Please note that all values here are machine-learned estimates of the indicated method's results, not actual calculations or measurements. Some random noise has been added.

The ML-estimated HSE functional places the overall binding energy for a vacancy decorated with two Bi and two S on adjacent substitutional sites in Si (remark: all defects neutral) at 9.5 eV.
Estimated E_b for neutral pair from neutral constituents (> 0 is attractive) for a substitutional Bi impurity neighboring a substitutional Cu impurity in Ge (ML-estimated HSE): about 1.3 eV.
For the Eb (energy cost of separating the pair) for neutral defects of Ta_i–Pd_i in zinc-blende Si0.5Ge0.5 (F-43m, alloy in an ordered configuration), ML-estimated HSE yields 1.0 eV.
Result for the defect in diamond-cubic Ge (Fd-3m) made by adding an interstitial vanadium atom to a complex of one vacancy and two Sb on adjoining lattice sites (remark: all defects neutral), ML-estimated HSE level, interstitial-to-cluster binding energy: 2.6 eV.
At the ML-estimated HSE level, the interstitial detachment energy (cost of moving the added interstitial far from the cluster, all species neutral) for Pd at an interstitial site bound to a vacant site bordered by two Se in substitutional positions in Si is 2.7 eV.
The sequential binding energy (energy with which the preformed neutral cluster holds one further neutral interstitial) that ML-estimated HSE assigns to diamond cubic silicon (No. 227) containing Zr at an interstitial site attached to a single GaV defect is 2.9 eV.
The ML-estimated HSE data give the total cluster binding energy for a cluster of one S and two In substituted next to a vacancy in diamond cubic Si (Fd-3m) (remark: all defects neutral) as 5.8 eV.
Result for Zr on Ge's site next to interstitial Co in zinc-blende SiGe (F-43m, an ordered alloy), ML-estimated HSE level, binding energy of the complex (neutral defects, positive means attraction): 1.58 eV.
